Machine-learning estimates for known or invented materials (not first-principles results).

When hexagonal Si3As2O9 in P63/m is calculated with ML-r²SCAN and r²SCAN+rVV10, the electronic zero-frequency reflectivity R(0) is 0.0650.
We ran ML-r²SCAN on monoclinic AgBCl4 in C2 and found that its electronic zero-frequency reflectivity R(0) is 0.072.
We ran ML-HSE06 on orthorhombic Ca3Y3SbSi2O14 in Pnma and found that its electronic zero-frequency reflectivity R(0) is 0.077.
When B2Se5 in Cc is calculated with ML-r²SCAN and r²SCAN+rVV10, the electronic zero-frequency reflectivity R(0) is 0.200.
We ran ML-HSE06 on rhombohedral Sr4Ti3Nb2O15 in R-3m and found that its electronic zero-frequency reflectivity R(0) is 0.151.
When monoclinic RbScHgSe3 in Pm is calculated with ML-HSE06, the electronic zero-frequency reflectivity R(0) is 0.178.
We ran ML-r²SCAN+U+rVV10 and HSE06 on monoclinic Mn4SnO4(TeO3)Cl2 in P21/m and found that its electronic zero-frequency reflectivity R(0) is 0.105.
When monoclinic CaTi(PO4)2 in Pm is calculated with ML-r²SCAN+U and HSE06, the electronic zero-frequency reflectivity R(0) is 0.077.
When triclinic Y4Zr3O12 in P1 is calculated with ML-HSE06, the electronic zero-frequency reflectivity R(0) is 0.111.
We ran ML-r²SCAN+rVV10 and HSE06 on monoclinic CoH19C15Se4N9 in P21/m and found that its electronic zero-frequency reflectivity R(0) is 0.074.
We ran ML-r²SCAN and HSE06 on monoclinic Ba2AgWO6 in C2/m and found that its electronic zero-frequency reflectivity R(0) is 0.175.
We ran ML-HSE06 on Ca2TiWO6 in P21/c and found that its electronic zero-frequency reflectivity R(0) is 0.199.
When monoclinic Pb3MoSi2O9 in Cm is calculated with ML-HSE06, the electronic zero-frequency reflectivity R(0) is 0.130.
We ran ML-r²SCAN on cubic Be31ZnO32 in Pm-3m and found that its electronic zero-frequency reflectivity R(0) is 0.070.
We ran ML-r²SCAN and HSE06 on monoclinic Mn2MoW2O8 in Pm and found that its electronic zero-frequency reflectivity R(0) is 0.181.
We ran ML-r²SCAN+U and HSE06 on cubic Sr4Sb2O in P-43m and found that its electronic zero-frequency reflectivity R(0) is 0.209.